formula & space group & system & theory & result \\
\hline
Cs6Fr2HfSnO8 & P-1 & - & ML-r²SCAN & lattice contribution to the thermal conductivity at 300 K (directional average, single isotope per element, r2SCAN + BTE) 0.46 W/mK \\
MgGa2Te4 & P-42m & at T = 300 K & ML-r2SCAN+rVV10 & phonon thermal conductivity of the isotopically pure crystal 5.9 W/mK \\
Ca3Np2SiB24H26 & P-1 & temperature: 300 & ML-r²SCAN & lattice contribution to the thermal conductivity at 300 K (directional average, single isotope per element, r2SCAN + BTE) 1.70 W/mK \\
Sm2O2(CN2) & Cc & at T = 300 K & ML-r²SCAN & phonon thermal conductivity of the isotopically pure crystal 5.7 W/mK \\
Cu2MgSiTe4 & I-42m & - & ML-r²SCAN & lattice contribution to the thermal conductivity at 300 K (directional average, single isotope per element, r2SCAN + BTE) 6.3 W/mK \\
beta-zinc metaphosphate & - & at T = 300 K & ML-r²SCAN & phonon thermal conductivity of the isotopically pure crystal 1.71 W/mK \\
Ag2FeI4 & I-42m & - & ML-r2SCAN+rVV10 & lattice contribution to the thermal conductivity at 300 K (directional average, single isotope per element, r2SCAN + BTE) 0.51 W/mK \\
TiRuBeSn & F-43m & at T = 300 K & ML-r²SCAN & phonon thermal conductivity of the isotopically pure crystal 7.9 W/mK \\
Be5Zn7P8 & P-4m2 & at 300 K & ML-r2SCAN+rVV10 & phonon thermal conductivity of the isotopically pure crystal 3.5 W/mK \\
CdInPS & R3m & - & ML-r²SCAN & lattice contribution to the thermal conductivity at 300 K (directional average, single isotope per element, r2SCAN + BTE) 19.0 W/mK \\
Zr14US7N16 & P-1 & - & ML-r2SCAN+rVV10 & lattice contribution to the thermal conductivity at 300 K (directional average, single isotope per element, r2SCAN + BTE) 7.0 W/mK \\
Y4Si3S12 & R3c & - & ML-r²SCAN & lattice contribution to the thermal conductivity at 300 K (directional average, single isotope per element, r2SCAN + BTE) 0.59 W/mK \\
Hg2MgS3 & Cc & temperature: 300 & ML-r²SCAN & lattice contribution to the thermal conductivity at 300 K (directional average, single isotope per element, r2SCAN + BTE) 0.57 W/mK \\
Sr3FeSn2O9 & Fmm2 & at T = 300 K & ML-r2SCAN+U & phonon thermal conductivity of the isotopically pure crystal 2.33 W/mK \\
MnNb2Fe6O22 & P1 & at T = 300 K & ML-r2SCAN+U & phonon thermal conductivity of the isotopically pure crystal 3.08 W/mK \\
Rb3VTe3Se & P1 & temperature: 300 & ML-r2SCAN+rVV10 & lattice contribution to the thermal conductivity at 300 K (directional average, single isotope per element, r2SCAN + BTE) 0.267 W/mK \\